Within ML-r2SCAN, SrCaMg₃Sc₈Cd₃O₂₀ (space group P2₁2₁2₁) is found to have a mean electron effective mass of 0.8 electron masses.
Within ML-r2SCAN+rVV10, ordered Ba₀.₈Ca₀.₂Te (space group R3̄m) is found to have a mean electron effective mass of 0.4 electron masses.
MnTlAsH₅O₈ (space group Cmcm) was studied in ML-r2SCAN, where its mean electron effective mass equals 1.8 electron masses.
GaZrCl₅ (space group C2/c) was studied in ML-r2SCAN+rVV10, where its mean electron effective mass equals 2.6 electron masses.
Within ML-HSE06 with spin-orbit coupling where it matters, over all directions, Ag₂InScSe₄ (space group I4̄) is found to have a mean electron effective mass of 0.3 electron masses.
Mg₃NiTi₄N₈ (space group R3̄m) was studied in ML-r2SCAN, where its mean electron effective mass equals 0.6 electron masses.
Within ML-r2SCAN, FrBaF₄ (space group P4/mbm) is found to have a mean electron effective mass of 12 electron masses.
lanthanum arsenate (LaAsO₄) (space group I4₁/a) was studied in ML-r2SCAN, where its mean electron effective mass equals 1.2 electron masses.
SrGaS₃ (space group Pbca) was studied in ML-r2SCAN+rVV10, where its mean electron effective mass equals 1.3 electron masses.
AgICl₆ (space group C2/m) was studied in ML-r2SCAN+rVV10, where its mean electron effective mass equals 1.0 electron masses.
PdVF₆ (space group P1̄) was studied in ML-r2SCAN+U, where its mean electron effective mass equals 6 electron masses.
Within ML-r2SCAN, Li8RhO6 (space group R-3) is found to have a mean electron effective mass of 10 electron masses.
Ag₂ZnF₈ (space group C2/m) was studied in ML-r2SCAN, where its mean electron effective mass equals 1.7 electron masses.
Within ML-r2SCAN+rVV10, Hg2MnBr6 (space group P-31m) is found to have a mean electron effective mass of 0.3 electron masses.
AgRb₄F₇ (space group Imm2) was studied in ML-r2SCAN, where its mean electron effective mass equals 7 electron masses.
Within ML-r2SCAN+rVV10, Ca₂(O₂)Br₂ (space group C2/m) is found to have a mean electron effective mass of 1.6 electron masses.
RbTi₂Br₆ (space group C2/m) was studied in ML-r2SCAN+U+rVV10, where its mean electron effective mass equals 7 electron masses.
Within ML-r2SCAN+rVV10, Co2Zr25Br48 (space group R3m) is found to have a mean electron effective mass of 8 electron masses.
C₁₀H₁₁AgIO₃ (space group P1̄) was studied in ML-r2SCAN+rVV10, where its mean electron effective mass equals 5 electron masses.
C₁₈H₁₂ClN₅O (space group P1̄) was studied in ML-r2SCAN+rVV10, where its mean electron effective mass equals 7 electron masses.
B₁₃H₁₅NO₅ (space group P1̄) was studied in ML-r2SCAN+rVV10, where its mean electron effective mass equals 8 electron masses.
Within ML-r2SCAN+rVV10, C₁₆H₂₂La₂O₁₄P₄ (space group P1̄) is found to have a mean electron effective mass of 7 electron masses.
potassium tetraperoxotantalate (K₃Ta(O₂)₄) (space group I4̄2m) was studied in ML-r2SCAN, where its mean electron effective mass equals 2.2 electron masses.
C₆H₁₆N₂S₄W (space group P1̄) was studied in ML-r2SCAN+rVV10, where its mean electron effective mass equals 6 electron masses.